formula & symmetry & system & method & remark & result \\
\hline
Cs$_2$NiO$_2$ & I4/mmm, no. 139 & (101) face & an ML model of the study of adsorption in HSE06+D4 (starting from r2SCAN's structures) & - & H* adsorption energy ΔE$_{ads}$ (hybrid DFT, HSE06+D4) -0.3 eV \\
Zn$_2$CoO$_3$ & Imm2, no. 44 & - & ML-r²SCAN & - & hole effective mass 2.7 m0 \\
bilayer HfSe3 & - & - & ML-r2SCAN+rVV10 & this method failed a lab check & interlayer separation energy 0.34 J/m^2 \\
Ta$_{0.6}$Si$_{0.4}$O$_{2.3}$/ML MoSe$_2$ gate stack & - & - & ML-r2SCAN with hybrid band edges & a learned potential made the glass; this method failed a lab check & electron injection barrier 0.8 eV \\
BaBi$_3$Rh & P2/m, no. 10 & - & ML-r²SCAN & - & modulus of rigidity 16 GPa \\
ScAg/SiGe(100) & - & - & ML-r²SCAN & - & interfacial energy -0.6 J/m^2 \\
Pd$_4$Pb$_3$Mn & Pmmn, no. 59 & (001) face & an ML model of the study of adsorption in HSE06 (starting from r2SCAN's structures) & - & fluorine adsorption energy calculated with the HSE06 hybrid functional 0.0 eV \\
CaNi & R$\bar{3}$m, no. 166 & (0001) face & ML-r²SCAN & - & E$_{ads}$ of CO (r2SCAN) -0.8 eV \\